Machine-learning estimates, not calculations

According to estimated r2SCAN+rVV10, the Cmc2₁ BaMgF₄(010)/I-42d ZnSnP₂(110) interface has a work of separation W_sep of 0.58 J/m².

According to estimated r2SCAN+rVV10, the Cmcm YGe₃(010)/I-4 ZnAl₂Se₄(100) interface (remark: this method failed a lab check: work of separation) has a work of separation W_sep of 1.38 J/m².

At the estimated r2SCAN+rVV10 level, the P6₃/mmc Ti₃Al(20-21)/Fm-3m Au(100) interface shows a work of separation W_sep of 3.88 J/m².

At the estimated r2SCAN+rVV10 level, the Fdd2 PdF₄(110)/Pmc2₁ InGaN₂(110) [wurtzite (10-10)] interface shows a work of separation W_sep of 2.22 J/m².